# Surrogate-model predictions for real and hypothetical materials

At the ML-r²SCAN level, an Ag3Sr/HfSiO4 gate stack (remark: a learned potential made the glass; this method failed a lab check) shows an EWF of 3.67 eV. According to ML-r2SCAN+rVV10, Na2Ag5Sb4As2 [Cmcm] has a shear modulus G of 15.9 GPa. At the ML-r²SCAN level, LS2 (Li2Si2O5) [P2/m] shows a clamped-ion permittivity ε_∞ computed with the r2SCAN functional of 2.41. At the ML-r2SCAN+rVV10 level, orthorhombic TiSi(210) grown on trigonal SrMg2N2(0001) (remark: this method failed a lab check) shows a work per unit area to separate the interface into two free surfaces of 1.36 J/m2. At the ML-r²SCAN level, a solid solution of oxygen in copper at a temperature of 650 K shows a grain boundary segregation free energy of -0.83 eV. According to ML-PBE0, Sn2SeS3O12 [P21/c] has a low-frequency dielectric constant of 9.3. According to ML-r²SCAN, Zr2HfRh [Cmcm] has a predicted band-gap energy of 0.00 eV. According to ML-r²SCAN, Ba2Li2Mg2Ga2As3Pd4 [Amm2] has a formation energy from the elements of -0.80 eV per atom. At the ML-HSE06 level, Ba2PuScSbS9 [C2] shows a predicted band-gap energy of 1.40 eV. According to ML-r2SCAN+rVV10, cubic NaCl(110) grown on orthorhombic Au2O3(010) (remark: this method failed a lab check) has a work per unit area to separate the interface into two free surfaces of 1.18 J/m2. At the ML-r2SCAN+U and HSE06 level, cesium tetrachlorocobaltate(II) (Cs2CoCl4) [Pnma] shows a low-frequency dielectric constant of 6.21. At the ML-r²SCAN level, a crystalline WNi/HfSiO4 gate stack (remark: a learned potential made the glass) shows an unrelaxed work of separation of 1.87 J/m2. According to ML-r2SCAN+rVV10 with HSE06 band edges, Hf(0001) bonded to Ta3N5(110) has a barrier height Φ_Bn of 0.21 eV. At the ML-HSE06 level, Bi2ZrO4Se [P4/mmm] shows a predicted band-gap energy of 1.35 eV. According to ML-r2SCAN+rVV10 with HSE06 band edges, cubic Ge(100) with a 2H-AgAlO2(10-10) overlayer has a hole barrier from AgAlO2 into Ge of -2.31 eV. At the ML-r²SCAN level, Nb2Sn2Te6Rh3N [Pca2_1] (remark: without LO-TO splitting) shows a highest Γ-point phonon frequency of 575 1/cm. At the ML-r2SCAN+rVV10 level, amorphous Si–Zn–O–N (27.6 at.% Si, 11.8 at.% Zn, 47.9 at.% O and 12.7 at.% N) (remark: a learned potential made the glass) shows a Young's modulus of 93 GPa. At the ML-r2SCAN+U level, P3MgO7 [Ama2] shows a bulk modulus B of 53 GPa. According to ML-r2SCAN with HSE06 band edges, Al on O's site in NaCa2Si3O8(OH) [P-1] (in the growth that favours it most) (remark: further charges may be stable) has a formation energy with the Fermi level at midgap of 6.68 eV. At the ML-HSE06 + spin-orbit coupling level, AlAs/In0.3125Al0.6875As0.625P0.375 on GaAs(001) (remark: this method failed a lab check) shows an electron barrier from AlAs into In0.3125Al0.6875As0.625P0.375 of 0.06 eV. At the ML-r²SCAN level, the Bi–Y exchange defect in BiY7O12 [I2_12_12_1] (charge: 0) shows a defect formation energy E_form of a closely spaced antisite pair of 0.18 eV. At the ML-HSE06 level, MgCd4S5 [R3m] shows an optical permittivity ε_opt of 4.83. At the ML-r²SCAN level, Rb4Re2O9 [P1] (remark: without LO-TO splitting) shows a highest Γ-point phonon frequency of 940 1/cm. According to ML-r2SCAN+rVV10, Hf2TaCl [R-3m] has a predicted band-gap energy of 0.00 eV. At the ML-r²SCAN level, a (01-11) slab of HgGa4P4Se [R3m] (from the bulk band edges) shows an ionization potential (IP) of 5.24 eV. At the ML-r2SCAN+rVV10 with HSE06 band edges level, I replacing Te (I_Te) in strontium monotelluride (SrTe) [Fm-3m] (in the growth limit that most favours this defect) (remark: further charges may be stable) shows a formation energy with the Fermi level at midgap of -1.02 eV. At the ML-HSE06 level, Mg2GaAsN4 [Pc] shows a predicted band-gap energy of 3.91 eV. At the ML-r²SCAN level, Ra3Gd4O9 [R3] (remark: without LO-TO splitting) shows a highest Γ-point phonon frequency of 637 1/cm. At the ML-r2SCAN+U level, Rb3Mg2NiF9 [P-3m1] shows a valence-band hole effective mass of 17.1 m_e. According to an ML model of a dielectric-dependent hybrid + spin-orbit coupling, KTa0.5Nb0.5O3/KNbO3 on NdScO3(001) (remark: this method failed a lab check) has a hole barrier from KTa0.5Nb0.5O3 into KNbO3 of -0.09 eV. According to ML-r2SCAN+rVV10 with HSE06 band edges, monoclinic Ba2ZnO3(001) with a tetragonal InGaSb2(112) [zincblende (110)] overlayer has a hole barrier from InGaSb2 into Ba2ZnO3 of 2.65 eV. According to ML-r²SCAN, the (102) surface of HfAgBi2 [P4/nmm] has a surface energy σ of 0.48 J/m2.